Ba4Y2Cu6NiO15 (Cm)
functional: ML-r²SCAN+U
G: 56 GPa

Sr₁₀Si₂Ag₄Ge₃Rh₆ (C2/c)
functional: ML-r2SCAN
bulk modulus B0: 51.5 GPa

lithium cobalt fluorosulfate (LiCo(SO₄)F) (I4/mmm)
functional: ML-r²SCAN+rVV10
average electron effective mass: 29 m_e

glassy GeSbSe (atomic ratio Ge:Sb:Se = 35:11:54)
functional: ML-r²SCAN with HSE06's shift
remark: a learned potential made the glass; this method failed a lab check
estimated Tauc optical gap: 1.05 eV

Sb₅Mo₄Pt₃N₃ (C2/m)
functional: ML-r2SCAN
G: 45.7 GPa

lanthanum vanadate (LaVO₄) (I4₁/a), (001) slab
functional: ML-r2SCAN
ionization energy: 7.14 eV

C₆H₅Cl₂NaO₄S (P2₁/c)
functional: ML-r²SCAN+rVV10
average electron effective mass: 5.5 m_e

Ba2BiSbO6 (I4/m)
functional: ML-r²SCAN+U and HSE06
high-frequency dielectric constant ε∞: 4.61

GaSiPt₂In₂(0001) surface (P3̄m1)
functional: ML-r2SCAN
workfunction: 4.06 eV

LaAs₂Sn₂ (P4/nmm)
functional: ML-r²SCAN+rVV10
bulk modulus B0: 63 GPa

CuCd2ZnS4 (I-42m)
functional: ML-r2SCAN
plasma energy ħω_p: 2.56 eV

InAs/AlAs₁₋ₓSbₓ (x = 0.875) interface, coherently strained to (001)-oriented Al₀.₈₁₂₅Ga₀.₁₈₇₅Sb
functional: ML-HSE06+SOC
remark: this method failed a lab check
conduction band discontinuity ΔEc (positive if higher in AlAs₀.₁₂₅Sb₀.₈₇₅): 1.37 eV

ThP(100) [Fm3̄m]/ZnCr₂O₄(100) [Fd3̄m] stack
functional: ML-r²SCAN+rVV10
remark: this method failed a lab check
ideal work of separation (W_sep): 2.68 J m⁻²

GeO₂(110) [P4₂/mnm]/SnF₄(001) [I4/mmm] heterointerface
functional: ML-r²SCAN+rVV10 with HSE06 band edges
valence band discontinuity ΔEv (positive if higher in GeO₂): 2.42 eV

MnCu3NiAsS8 (I-42m)
functional: ML-r2SCAN
bulk resistivity at room temperature: 90 μΩ cm

amorphous Hf61Al22Zr17 oxide
functional: ML-r²SCAN+rVV10
remark: a learned potential made the glass
energy of formation: -3.62 eV/atom

CaAl2Cd3Se7 (P-1)
functional: ML-HSE06
high-frequency dielectric constant ε∞: 5.41

Ti₇PdO₁₆ (C2)
functional: ML-r²SCAN0
estimated band gap: 3.97 eV

ScGa3 on AlN(0001)
functional: ML-r2SCAN
interfacial energy γ: 1.42 J m⁻²

β-Al1.25Ga0.75O3/β-In0.25Ga1.75O3 on β-Ga2O3(−201)
functional: an ML model of a dielectric-dependent hybrid+SOC
remark: this method failed a lab check
conduction band discontinuity ΔEc (positive if higher in β-In₀.₂₅Ga₁.₇₅O₃): -1.08 eV

amorphous Sn0.8Hf0.2O1.22N0.52 on 4H-SiC
functional: ML-r²SCAN with hybrid band edges
remark: a learned potential made the glass; this method failed a lab check
electron barrier height: -1.41 eV

Cu7Se2S2 (Cmmm)
functional: ML-r2SCAN
plasma energy ħω_p: 2.38 eV

Sc2NiZnGe5 (Amm2)
functional: ML-r2SCAN
G: 51 GPa

BAsSe3 (P21/c), (101) surface
functional: ML-r²SCAN+rVV10
ionization energy: 5.66 eV